| Compound | Space group | Theory | c-axis hole effective mass [m_e] |
|---|---|---|---|
| KSmSe2 | R-3m | ML-r2SCAN+rVV10 | 3.1 |
| BiMgNpO6 | No. 163 | ML-DFT (r2SCAN) | 0.68 |
| Sb2WO6 | R3m | ML-DFT (r2SCAN) | 3.0 |
| KAu2NbTe4 | Pna21 | ML-r2SCAN+rVV10 | 0.82 |
| Mn3(ScO3)2 | No. 58 | ML-r2SCAN+U | 5.5 |
| K2LiNd(BO3)2 | Pbcm | ML-DFT (r2SCAN) | 6.9 |
| CaLa2ZrO6 | No. 146 | ML-DFT (r2SCAN) | 4.1 |
| PbLa2Se2S2 | R-3m | ML-r2SCAN+rVV10 | 0.43 |
| SnMn2O4 | No. 155 | ML-DFT (r2SCAN) | 5.6 |
| Ca2Hf7O16 | P-31m | ML-DFT (r2SCAN) | 2.62 |
| Nd2PdS5 | No. 62 | ML-DFT (r2SCAN) | 2.12 |
| La2YAlTe6 | No. 36 | ML-r2SCAN+rVV10 | 0.73 |
| NaYHf2N4 | No. 63 | ML-DFT (r2SCAN) | 0.82 |
| YIn3O6 | No. 11 | ML-DFT (r2SCAN) | 3.3 |
| Sr2GdNbO6 | I4/m | ML-DFT (r2SCAN) | 2.57 |
| RbLaFe(CN)6 | No. 163 | ML-DFT (r2SCAN) | 5.4 |
| Mg3WO6 | R-3 | ML-DFT (r2SCAN) | 5.8 |
| GdF3 | No. 176 | ML-DFT (r2SCAN) | 5.2 |
| K3Na3Pa2S8 | No. 67 | ML-DFT (r2SCAN) | 2.87 |
| ScSnF5 | No. 71 | ML-r2SCAN+U | 2.01 |
| Na6Li6MgO7 | No. 148 | ML-r2SCAN+rVV10 | 6.4 |
| AgLuNiF6 | No. 163 | ML-r2SCAN+U | 7.3 |
| K3NbO3Se | No. 161 | ML-DFT (r2SCAN) | 9.8 |
| LiLaZr5N8 | No. 2 | ML-DFT (r2SCAN) | 1.25 |